Properties predicted by machine learning for real and hypothetical materials (not calculations).

We ran ML-r²SCAN on Ni3Fe8TeO18 in P3 and found that its modulus of elasticity in shear is 83 GPa.
When PN₂H in P2₁2₁2₁, no. 19 is calculated with ML-HSE, the predicted E_gap is 6.3 eV.
We ran ML-r2SCAN on a learned potential's paths on Sr migration by the interstitial mechanism in SrGe4O9 in P321 (charge: 2, path: the easiest) and found that its migration barrier Em is 1.0 eV.
We ran ML-r2SCAN+rVV10 on Ti(0001) on a NiSi₂(110) (fluorite structure) substrate (remark: this method failed a lab check) and found that its work of interfacial separation per unit area is 4.3 J m-2.